Machine-learning estimates, not calculations

Co migration by the interstitial mechanism in CdTe in F-43m (zinc-blende, charge +1) was studied in estimated DFT-HSE06, where its migration barrier equals 0.49 eV. Within ML-predicted DFT-r2SCAN, Fe migration by the interstitial mechanism in SnO2 in P42/mnm (rutile, charge +3) is found to have a migration barrier of 0.61 eV. Within surrogate DFT-r2SCAN, vacancy-assisted diffusion of substitutional F on O sites in wurtzite BeO (q=+1) is found to have a migration barrier of 4.85 eV. Migration of the Cr interstitial in diamond-cubic C (q=0) was studied in ML-estimated DFT-r2SCAN, where its migration barrier equals 3.03 eV. Within surrogate DFT-HSE06, migration of the Pd interstitial in zinc-blende ZnS (q=0) is found to have a migration barrier of 0.6 eV. Migration of the Co interstitial in zinc-blende GaAs (q=0) was studied in surrogate DFT-r2SCAN, where its migration barrier equals 0.34 eV. Within ML-predicted DFT-r2SCAN, Ni migration by the vacancy mechanism in SiC in F-43m (3C, on Si's site, paired with a vacancy of Si, charge 0) is found to have a migration barrier of 4.53 eV. Within ML-DFT-r2SCAN, vacancy-assisted diffusion of substitutional P on O sites in bixbyite In2O3 (q=+1) is found to have a migration barrier of 2.34 eV. Within ML-estimated DFT-r2SCAN, migration of the H interstitial in wurtzite ZnO (q=-1) is found to have a migration barrier of 1.2 eV. Within ML-estimated DFT-r2SCAN, vacancy-assisted diffusion of substitutional Ca on Ga sites in zinc-blende GaSb (q=-2) is found to have a migration barrier of 2 eV. Within ML-estimated DFT-HSE06, vacancy-assisted diffusion of substitutional As on O sites in garnet Y3Al5O12 (q=+3) is found to have a migration barrier of 1.96 eV. Migration of the F interstitial in cuprite Cu2O (q=+1) was studied in ML-DFT-r2SCAN, where its migration barrier equals 1.16 eV. Mo migration by the interstitial mechanism in Ga2O3 in C2/m (β-phase, charge +3) was studied in ML-DFT-r2SCAN, where its migration barrier equals 1.41 eV. Within estimated DFT-r2SCAN, migration of the Cr interstitial in monoclinic HfO2 (q=+2) is found to have a migration barrier of 3.02 eV. Within estimated DFT-HSE06, migration of the Pt interstitial in rhombohedral LaAlO3 (q=+2) is found to have a migration barrier of 2.84 eV. Within ML-DFT-HSE06, As migration by the vacancy mechanism in ZnTe in F-43m (zinc-blende, on Zn's site, paired with a vacancy of Zn, charge +1) is found to have a migration barrier of 1.99 eV. Within ML-DFT-r2SCAN, migration of the P interstitial in α-quartz GeO2 (q=+3) is found to have a migration barrier of 1.53 eV. Vacancy-assisted diffusion of substitutional N on Si sites in diamond-cubic Si (q=+1) was studied in ML-predicted DFT-r2SCAN, where its migration barrier equals 2.86 eV. I migration by the vacancy mechanism in TiO2 in I41/amd (anatase, on O's site, paired with a vacancy of O, charge +3) was studied in ML-predicted DFT-r2SCAN, where its migration barrier equals 2.25 eV. Migration of the vanadium interstitial in tetragonal ZrO2 (q=+2) was studied in ML-estimated DFT-r2SCAN, where its migration barrier equals 2.3 eV. Within surrogate DFT-HSE06, migration of the Co interstitial in zinc-blende BN (q=0) is found to have a migration barrier of 0.91 eV. Within estimated DFT-r2SCAN, Pt migration by the interstitial mechanism in YF3 in Pnma (orthorhombic, charge 0) is found to have a migration barrier of 1.1 eV. Within estimated DFT-HSE06, migration of the F interstitial in bixbyite Sc2O3 (q=+1) is found to have a migration barrier of 2.64 eV.